1. Zr4Sc2Al2Cu3PdO2 (P3m1, no. 156): ML-r2SCAN reflectivity at 550 nm 51 %
2. intermetallic YPdIn (Imm2, no. 44): ML-r2SCAN reflectivity at 550 nm 51 %
3. Sr2CaAg2Al7 (R-3m): ML-r2SCAN reflectivity at 550 nm 59 %
4. intermetallic ScIr4In3 (I4/mmm, no. 139): ML-r2SCAN reflectivity at 550 nm 49 %
5. intermetallic Hf2Pd9Ag (P4/mmm, no. 123): ML-r2SCAN reflectivity at 550 nm 61 %
6. Sr3Al3Cu12Pd2Pt7 (C2/m, no. 12): ML-r2SCAN reflectivity at 550 nm 57 %
7. intermetallic BaHf2 (P6/mmm, no. 191): ML-r2SCAN reflectivity at 550 nm 52 %
8. La3Sc27Si3RuAu9 (P63/mmc, no. 194): ML-r2SCAN reflectivity at 550 nm 52 %
9. lanthanum scandium tin nitride La2ScSnN (P4/mmm, no. 123): ML-r2SCAN reflectivity at 550 nm 41 %
10. intermetallic AgMg2Sn9 (P4/mmm, no. 123): ML-r2SCAN reflectivity at 550 nm 85 %
11. HfMnSi2 (Pbam): ML-r2SCAN reflectivity at 550 nm 49 %
12. Ca2Ge2Sn (Pmmn, no. 59): ML-r2SCAN reflectivity at 550 nm 50 %